Estimated by a model fitted to DFT

crystal; space group; case; theory; remark; result
4H-SiC; -; K on C's site next to interstitial Cl; ML-predicted HSE06; -; binding energy (positive if they attract) (K_C(0) + Cl_i(+1) → K_C–Cl_i(+1)) 1.6 eV
AlN; P63mc; Ga migration by the interstitial mechanism, wurtzite, charge -1; ML-estimated HSE06; -; kinetic barrier to long-range diffusion 1.34 eV
m-HfO2; -; complex of Lu on the Hf site and a Be_i interstitial; estimated HSE06; -; binding energy in the neutral charge state 3.79 eV
SiGe, ordered as zinc blende (the real alloy is random); -; Bi at a Ge site next to the Si vacancy; ML-HSE06; shallow levels aren't counted; -1/-2 level, VBM-referenced 0.84 eV
Al2O3; -; Fe on interstitial sites [0], θ-phase; ML-estimated r2SCAN; -; long-range migration barrier 0.14 eV
alpha-GaN; -; P_N-Sr_Ga complex; ML-HSE06; -; binding energy (positive if they attract) (Fermi level at the conduction band's bottom) -0.47 eV
quartz (SiO2); P3221; P replacing a Si atom next to interstitial Li; ML-estimated HSE06; -; binding energy at E_F = the valence band's top -1.33 eV
silicon; -; Cr_i-F_i pair; surrogate HSE06; -; binding energy (positive if they attract) (Fermi level at the valence band's top) -0.07 eV
HfSiO4; I41/amd; silicon vacancy beside a V_Si vacancy; ML-estimated HSE06; -; E_B (neutral) 1.32 eV
zinc-blende BAs; -; Sb(i) with charge +1; ML-r2SCAN; -; energy barrier for diffusion (excluding formation) 1.83 eV
monoclinic Ga2O3; -; strontium at a gallium site paired with interstitial oxygen; ML-HSE06; -; complex binding energy, Sr_Ga(0) + O_i(+1) → Sr_Ga–O_i(+1) 0.98 eV
C; Fd-3m; 1NN complex of Mg on the C sublattice with the Br-on-C substitution; estimated HSE06; -; association energy for Br_C(+1) + Mg_C(-2) → Br_C–Mg_C(-1) 4.65 eV